Estimates for ideal, clean interfaces

Within surrogate r2SCAN+rVV10, R-3m Bi4Se3(0001) on Fd-3m HfMo2(110) is found to have an ideal work of separation of 2.82 J/m^2.
a NbTe4(100)/Pd(111) junction was studied in surrogate r2SCAN+rVV10, where its ideal work of separation equals 1.79 J/m^2.
an In(101)/BaGeF6(11-20) junction was studied in surrogate r2SCAN+rVV10 (remark: this method failed a lab check: work of separation), where its ideal work of separation equals 0.3 J/m^2.
Within surrogate r2SCAN+rVV10, an YPd3(110)/LaCu2(10-10) junction is found to have an ideal work of separation of 3.44 J/m^2.
Within surrogate r2SCAN+rVV10, a TaAs(001)/Zr3GeO8(001) junction (remark: this method failed a lab check: work of separation) is found to have an ideal work of separation of 1.23 J/m^2.
Fm-3m HfB12(110) on Pm-3m TmMg(110) was studied in surrogate r2SCAN+rVV10, where its ideal work of separation equals 4.29 J/m^2.
a La2BiO2(103)/ZrIr3(110) junction was studied in surrogate r2SCAN+rVV10, where its ideal work of separation equals 2.33 J/m^2.
a CuZn(110) coating on olivine-type BeAl2O4(101) was studied in surrogate r2SCAN+rVV10 (remark: this method failed a lab check: a work of adhesion's change between two substrates), where its ideal work of separation equals 0.88 J/m^2.